Estimates, from a fitted model

Columns: ML-estimated band gap [electron volts]; ML-estimated thermal conductivity [W/(m K)]; ML-estimated melting point [K]; ML-estimated Debye characteristic temperature [K]; ML-estimated formation enthalpy [eV/atom]
Cs2AgBi0.95Au0.05I2Br4 (Fm-3m), 2.2, 0.300, 810, 127, -1.16
AgAlBr4, 4.6, 0.382, 504, 121, -1.12
In0.25Fe0.75Br2, 3.3, 1.22, 773, 143, -0.83
K2BaSr2Sn3Se8, 1.8, 0.56, 1107, 184, -1.32
Gd0.25Ce0.75V2BiO8, 2.1, 1.69, 1503, 343, -2.59
Pd4C6N3Cl11, 3.1, 1.60, 379, 151, -0.22
Cu0.5Ge0.2Pb1.75S4Sn0.8, 1.3, 0.54, 1002, 199, -0.49
CuCo2(AsO4)2, 2.7, 3.15, 1299, 393, -1.36